{"formula": "ZrSiTe4 in bilayer form", "xc": "ML-r2SCAN+rVV10", "remark": "this method failed a lab check", "work of separation [J m⁻²]": 0.338}
{"formula": "bilayer Bi2SeS2", "xc": "ML-r2SCAN+rVV10", "remark": "this method failed a lab check", "work of separation [J m⁻²]": 0.273}
{"formula": "bilayer CuPbP2Se6 (group 148)", "xc": "ML-r2SCAN+rVV10", "remark": "this method failed a lab check", "work of separation [J m⁻²]": 0.276}
{"formula": "TaTe4Cl in bilayer form", "xc": "ML-r2SCAN+rVV10", "remark": "this method failed a lab check", "work of separation [J m⁻²]": 0.308}
{"formula": "FeBr3 in bilayer form", "xc": "ML-r2SCAN+rVV10", "remark": "this method failed a lab check", "work of separation [J m⁻²]": 0.202}
{"formula": "GeBi2S4 in bilayer form", "xc": "ML-r2SCAN+rVV10", "remark": "this method failed a lab check", "work of separation [J m⁻²]": 0.285}
{"formula": "ZrTe2 in bilayer form", "xc": "ML-r2SCAN+rVV10", "remark": "this method failed a lab check", "work of separation [J m⁻²]": 0.323}
{"formula": "bilayer CdHSe3", "xc": "ML-r2SCAN+rVV10", "remark": "this method failed a lab check", "work of separation [J m⁻²]": 0.284}